Estimates only: a machine-learned model predicted what each named method would give, and no value below is a calculation or measurement. Some random noise has been added.

In the ML-r2SCAN description of the Nb_i defect at an interface site in the Eu (bcc)/SiGe(001) stack (remark: an idealized interface), the bulk-to-interface segregation energy is about -2.27 eV.
Estimated association energy (energy released on pairing, with all species neutral) for the 1NN complex of Ag on the Si sublattice with Ru on the Si sublattice in SiGe (F-43m) (ML-HSE06): 0.2 eV.
System: the Co-on-Zr substitution immediately neighbouring In substituting for Zr in ZrO2 (P21/c); functional: ML-HSE06; pair dissociation energy (energy needed to split the neutral pair into isolated neutral defects): 0.6 eV.
The ML-r2SCAN prediction for the segregation energy per atom (most stable interface position minus a position inside the semiconductor) of a single Nb interstitial at the buried interface of TaPt2 (relaxed from COD 1523693)-covered Si(001) (remark: an idealized interface) is -2.0 eV.
Within the ML-r2SCAN+rVV10 approximation, the film-substrate work of separation (including relaxation, with the impurity remaining on the surface where it is more stable) for Ga2O3(100) (β-gallia structure) coated with Rh(111), with 1.0e15 atoms/cm² of Si at the boundary (remark: this method failed a lab check: a work of adhesion's change between two substrates) takes the value 0.6 J/m².
Our ML-HSE06 estimate of the complex binding energy (sum of the two neutral formation energies minus that of the neutral pair) for interstitial Ag in the first coordination shell of an extra Cr atom between lattice sites in InGaAs2 is 0.54 eV.
Note that the ML-HSE06 binding energy (drop in energy from two distant neutral defects to one neutral pair) for SiGe with interstitial Na sitting right next to one S atom in place of a host Ge atom is about 1.1 eV.
Turning to Al substituting for Si where C49-TiSi2 (C49) meets SiGe(110) (remark: an idealized interface), the ML-r2SCAN interface segregation energy (lowest-energy interface site minus semiconductor bulk site) amounts to -0.79 eV.
The value we adopt for the ML-r2SCAN interface segregation energy of one Fe atom in an interstitial position at the boundary between Ge(110) and a film of HfSi (FeB type) (remark: an idealized interface) is -3.3 eV.
ML-HSE06 | a defect pair in MgO with the Ca-on-Mg substitution next to the S_O substitutional defect (remark: all defects neutral) | defect-pair binding energy | about 0.3 eV
With exchange and correlation described by ML-r2SCAN+rVV10, the relaxed separation work for the NiAl(110)/tungsten carbide-type MoC(10-10) interface with 1.4e15 atoms/cm² of C (remark: this method has passed no lab check, and failed one on pairs that react) is 2.7 J/m2.
For a single Mg atom replacing Ge at the buried interface of Lu3Si5 (AlB2 type with ordered vacancies)-covered Ge(110) (remark: an idealized interface), ML-r2SCAN gives the energy of segregation (dopant at the optimal interface site minus dopant in the semiconductor) as about -1.7 eV.
ML-HSE06 neutral-interstitial binding energy for the defect in Si made by adding one Na atom in an interstitial position to a single Mg3V defect: 2.11 eV.
Entry for Sb substituting for Mo with Hf on the Te sublattice as its nearest neighbour in monolayer MoTe2: ML-HSE06 neutral-pair binding energy = about 2.1 eV.
Q: What is the ML-HSE06 defect-pair binding energy (all species neutral, positive for attraction) for B at an interstitial site adjacent to the Y-on-Ge substitution in germanium? A: 3.1 eV.
For the defect-pair binding energy for a substitutional Ca atom next to Ni at an interstitial site in silicon (remark: all defects neutral), the ML-HSE06 value is about 1.7 eV.
ML-r2SCAN | Se at a site normally held by Si placed at the Ti5Ge3 (Mn5Si3 type)-on-SiGe(110) interface (remark: an idealized interface) | dopant segregation energy | about -2.65 eV
